Surrogate-model predictions

The As_Ga-Be_Ga pair in wurtzite GaN was studied in ML-predicted HSE06, where its charge-neutral pair binding energy equals 2.64 eV. Within ML-HSE06, substitutional Re on the Al sublattice paired with interstitial Cu in alpha-Al2O3 [R-3c] is found to have an energy lowering upon pairing, Re_Al(+2) + Cu_i(+1) → Re_Al–Cu_i(+3) of -0.32 eV. The nearest-neighbour configuration of substitutional P on the O site and substitutional Be on the Zr site in HfZrO4 [Pc] (an ordered alloy) was studied in ML-estimated HSE06, where its binding energy of the pair in charge state +1 equals 3.44 eV. Within ML-predicted HSE06, the Cu-on-La substitution and substitutional Si on the La site side by side in rhombohedral LaAlO3 is found to have a binding energy of the +3 complex of 0.6 eV. Nb at a site normally held by Ti next to Ag occupying one Ti site in rutile TiO2 [P42/mnm] was studied in ML-HSE06, where its fixed-charge binding energy (q = -3) equals 0.06 eV. The Li_Si-Lu_Si pair in beta-Si3N4 was studied in ML-estimated HSE06, where its association energy for Li_Si(+1) + Lu_Si(0) → Li_Si–Lu_Si(+1) equals 1.89 eV. The first-neighbour pair formed by a single H interstitial and Re at a site normally held by C in 4H-SiC [P63mc] was studied in ML-predicted HSE06, where its energy lowering upon pairing, Re_C(0) + H_i(-1) → Re_C–H_i(-1) equals 1.07 eV. Y on Zn's site next to a vacancy of O in InGaZnO4 [P2/m] (an ordered alloy) was studied in estimated HSE06, where its binding energy (positive if they attract) (Fermi level at the valence band's top) equals -0.7 eV.